Rough figures, taken from calculations and perturbed at random.

For a nearest-neighbor Cd_Ga–Mn_Ga pair in wurtzite GaN, the (0/+1) CTL below the CBM expected from approximate HSE06 is about 2.38 eV.
The table lists the approximate r2SCAN E_b (solute–vacancy, positive = attractive) for diffusion of the Mn_Mo-V_Mo complex in Mo (Im-3m, bcc) as about 0.09 eV.
For the Ge/Si(111) heterojunction with Sb on an interfacial Ge or Si site (1.95×10¹⁴ cm⁻²), the approximate r2SCAN E(Si site, interior of Si) − E(main interface site) is -0.03 eV.
Using approximate r2SCAN+rVV10, we find that the unrelaxed separation energy per unit area for 1L-BiOI in contact with magnesium(10-10) is about 0.28 J m-2.
The short answer is that the approximate HSE06 segregation energy E_seg from the GaN interior for F_i at the Al0.25Ga0.75N/GaN(0001) heterointerface (2.85×10¹⁴ cm⁻²) is about -0.2 eV.
For Si0.5Ge0.5 on (001) Si with N substitution for either Ge or Si at the interface (1.69×10¹⁴ cm⁻²) (remark: another sort of site lies lower; the alloy is an ordered stand-in), the shift in band alignment of Si0.5Ge0.5 with respect to silicon at the approximate HSE06 level of theory is about 0.03 eV.
For a system consisting of diffusion of the Hf_In-V_In complex in In2O3 (Ia-3, bixbyite, q=-2), the approximate HSE06 energy barrier for three-dimensional migration is 3.3 eV.
With approximate r2SCAN, the GB segregation energy E_seg per defect for the C-doped Cu Σ5(210) grain boundary (interstitial site 1, 2× cell) is about -0.59 eV.
Note that the approximate r2SCAN+rVV10 with HSE06 band edges ΔE_v (SrTiO3 relative to SrCN2) for Pm-3m strontium titanate (110) on R-3m strontium cyanamide (01-12) is -0.3 eV.
Here the energy of the highest saddle point for an impurity jump for diffusion of the S_O-V_O complex in HfSiO4 (I4_1/amd, zircon-type, q=0) (remark: At the highest saddle the closed shell isn't the lowest electronic state) is given by approximate r2SCAN as 4.05 eV.
The ΔE_v (GaAs0.1875P0.8125 relative to GaP0.8125Sb0.1875) obtained with approximate HSE06 with spin–orbit coupling for the interface of GaP0.8125As0.1875 with GaSb0.1875P0.8125 (substrate: GaP(001)) is about -0.60 eV.
